## NbGa2Si2Bi3O15 (C2), Ga and Si on each other's sites, charge: 0
ML-r2SCAN results
close anti-site pair energy: 0.57 eV

## hexagonal AgRhO2 (P63/mmc, No. 194), Ag/Rh site exchange, charge: 0
ML-r2SCAN results
close anti-site pair energy: 3.88 eV

## rhombohedral CaTa4Ga2PC5 (R-3m, No. 166), Ga/Ta site exchange, charge: 0
ML-r2SCAN results
close anti-site pair energy: 2.98 eV

## CdPbSe2 (P-4m2), Cd and Pb on each other's sites, charge: 0
ML-r2SCAN+rVV10 results
close anti-site pair energy: -0.01 eV

## rhombohedral Ba2RhZn (R3m, No. 160), Rh/Ba site exchange, charge: 0
ML-r2SCAN results
close anti-site pair energy: 3.80 eV

## monoclinic Li3LaBi2S6 (C2/m, No. 12), Li/Bi site exchange, charge: 0
ML-r2SCAN results
close anti-site pair energy: 0.43 eV

## monoclinic Ta2Cr2Te3 (C2/m, No. 12), Cr/Ta site exchange, charge: 0
ML-r2SCAN results
close anti-site pair energy: 1.48 eV

## Ca4MgO5 (I4), Ca and Mg on each other's sites, charge: 0
ML-r2SCAN results
close anti-site pair energy: 0.01 eV

## tetragonal MnPt6Cu (P4/mmm, No. 123), Pt/Cu site exchange, charge: 0
ML-r2SCAN results
close anti-site pair energy: 0.23 eV

## tetragonal CuSbAs2 (I-42d, No. 122), As/Sb site exchange, charge: 0
ML-r2SCAN+rVV10 results
close anti-site pair energy: 0.21 eV

## tetragonal Ta2Bi2O (P4/nmm, No. 129), Ta/O site exchange, charge: 0
ML-r2SCAN results
close anti-site pair energy: 4.94 eV

## triclinic C49H26 (P1, No. 1), H/C site exchange, charge: 0
ML-r2SCAN results
close anti-site pair energy: 0.47 eV